# Neural-network predictions for real and hypothetical materials

Task: estimate the ML-r2SCAN+rVV10 result for amorphous La–Si–As–Se (17 at.% La, 19 at.% Si, 27 at.% As and 37 at.% Se) (remark: a learned potential made the glass).
Answer: density 4.69 g/cm³

Task: estimate the ML-r2SCAN+rVV10 result for amorphous Hf0.54La0.27Si0.1Ba0.09Ox (remark: a learned potential made the glass).
Answer: density 7.36 g/cm³

Task: estimate the ML-r2SCAN+rVV10 result for amorphous lanthanum boron oxide (B/(La+B) = 0.44) (remark: a learned potential made the glass).
Answer: density 5.12 g/cm³

Q: What does ML-r2SCAN+rVV10 give for amorphous Hf64As13S16Bi7 (remark: a learned potential made the glass)?
A: The density is 11.97 g/cm³.